1. Pm-3m CsHgF3 (110) with a Fm-3m NaF (100) overlayer: ML-r2SCAN+rVV10 (remark: this method failed a lab check) work of separation 0.41 J/m²